Ti4Fe3Co(100) surface (space group Pmmm) | ML-r2SCAN | γ_surf: 2.4 J m⁻²
Sr2EuN2 (space group C2/m), (40-1) surface | ML-r2SCAN+U | γ_surf: 0.5 J m⁻²
TaW2Ga6(001) surface (space group C222) | ML-r2SCAN | γ_surf: 1.7 J m⁻²
AsGa4Te3(101) surface (space group I4/mmm) | ML-r2SCAN+rVV10 | γ_surf: 0.4 J m⁻²
Er4S3Si2(10-1) surface (space group P2/m) | ML-r2SCAN | γ_surf: 0.7 J m⁻²
Bi3TeSe2(01-12) surface (space group P-3m1) | ML-r2SCAN | γ_surf: 0.3 J m⁻²
Sc2IrO5(001) surface (space group P21/m) | ML-r2SCAN | γ_surf: 1.1 J m⁻²
V5Si6Mo5C2(0001) surface (space group P63/mcm) | ML-PBEsol | γ_surf: 2.5 J m⁻²
Ba3Mg2Cd(110) surface (space group Cmmm) | ML-r2SCAN | γ_surf: 0.5 J m⁻²
Ta3CSe3(0001) surface (space group R-3) | ML-r2SCAN+rVV10 | γ_surf: 0.3 J m⁻²
Y2AuN (space group Cmcm), (001) surface | ML-r2SCAN | γ_surf: 1.2 J m⁻²
BaLaCuTe3(100) surface (space group Pnma) | ML-r2SCAN | γ_surf: 0.4 J m⁻²
TmFe3Si2(0001) surface (space group P6/mmm) | ML-r2SCAN | γ_surf: 2.3 J m⁻²
YScTiSnN4 (space group P63/mmc), (10-11) surface | ML-r2SCAN | γ_surf: 1.2 J m⁻²
GaCrSiO5(100) surface (space group P-1) | ML-r2SCAN | γ_surf: 1.0 J m⁻²
trirutile zinc antimonate(100) surface | ML-r2SCAN | γ_surf: 1.3 J m⁻²